Neural-network predictions for real and hypothetical materials (not first-principles results).

Task: estimate the ML-r2SCAN result for K₃SrYAlSi₉ (I4/mmm).
Answer: reflectance at 450 nm 40.1 %

Task: estimate the ML-r2SCAN result for AgAl₈ (I4/mmm).
Answer: reflectance at 450 nm 86.4 %

Task: estimate the ML-r²SCAN+rVV10 with HSE06 band edges result for a WSi₂(110) (I4/mmm) contact to BaSiF₆(112̄0) (R3̄m) (remark: this method failed a lab check).
Answer: hole barrier height 6.73 eV

Q: What does ML-r2SCAN give for the (100) surface of Sc3PtGa3 (C2/m)?
A: The direction-averaged surface stress (tensile positive) is 0.74 N/m.

Task: estimate the ML-r2SCAN result for Fe4Co8Al3Y (R-3m).
Answer: sound velocity vT (shear mode) 3.57 km s⁻¹

Q: What does ML-r2SCAN give for La5U3Ti12Bi4S25 (I-4)?
A: The density is 5.71 g/cm3.

Q: What does ML-r²SCAN+SOC give for Cs₁₂Ba₅Ga₃I₁₅ (C2/m)?
A: The spin-orbit-induced spin splitting in the conduction band is 0.0 meV.

Q: What does ML-r2SCAN give for Sr₃Ca₂ZrAg₁₂ (P6/mmm)?
A: The universal anisotropy index (5G_V/GR + KV/KR − 6) is 0.49.

Task: estimate the ML-r2SCAN result for SrPd₃Ga (Cmcm).
Answer: unscreened Drude plasma energy 3.94 eV

Task: estimate the ML-r2SCAN result for LaCN₂ (C2/c).
Answer: density 4.86 g/cm3

Q: What does ML-r2SCAN give for MgBeSi₂P₄ (I4̄)?
A: The C13 is 62 GPa.

Q: What does ML-r2SCAN give for Sr₂TiO₄ (P4₂/ncm)?
A: The effective mass of holes in the a–b plane is 3.4 m_e.